# ML estimates (not first-principles results)

| Formula | Functional | Density [g/cm³] |
|---|---|---|
| amorphous Se0.76Ga0.12S0.12 | an ML model of a learned potential | 4.00 |
| amorphous S0.39Ge0.38Si0.23 | an ML model of a learned potential | 2.98 |
| amorphous Te0.39Ge0.27Se0.26Al0.08 | an ML model of a learned potential | 4.82 |
| amorphous Si88Al9Mg3 oxide | an ML model of a learned potential | 2.22 |
| amorphous lanthanum silicon tantalum oxynitride (La0.6Si0.28Ta0.12O0.898N0.574) | an ML model of a learned potential | 5.80 |
| amorphous yttrium silicon oxynitride (Y0.51Si0.49O0.965N0.52) | an ML model of a learned potential | 4.17 |
| amorphous As61Sc29Al10 oxynitride with 40% N | an ML model of a learned potential | 4.11 |
| amorphous Si0.87Sr0.09Ta0.04Ox | an ML model of a learned potential | 2.61 |
| amorphous silicon titanium oxynitride (Si0.51Ti0.49O1.687N0.209) | an ML model of a learned potential | 3.09 |
| amorphous Ti0.62Mg0.26Si0.12O1.74 | an ML model of a learned potential | 3.84 |
| amorphous Si0.45Ti0.29Al0.26O1.87 | an ML model of a learned potential | 2.73 |
| amorphous Ge0.29Se0.29Te0.24Sb0.18 | an ML model of a learned potential | 5.22 |
| amorphous Mg52Al33Ti9Si6 oxide | an ML model of a learned potential | 2.99 |
| amorphous Ti0.42Al0.33Ta0.25O1.96 | an ML model of a learned potential | 4.84 |
| amorphous Ge34Sb14S52 | an ML model of a learned potential | 3.68 |
| amorphous Al0.63Si0.32Sc0.05O1.66 | an ML model of a learned potential | 2.70 |